Task: estimate the ML-r2SCAN meta-GGA result for ZnCN2 (Pnma).
Answer: density of states effective mass of holes 2.71 m₀

Task: estimate the ML-r²SCAN+rVV10 result for Y2S2ICl (Pmm2).
Answer: density of states effective mass of holes 1.64 m₀

Task: estimate the ML-r2SCAN meta-GGA result for TaLi16Na3RbSb3O20 (C2/m).
Answer: density of states effective mass of holes 5.8 m₀

Q: What does ML-r²SCAN+U give for CrKAs2O7 (P2_1/c)?
A: The density of states effective mass of holes is 11.2 m₀.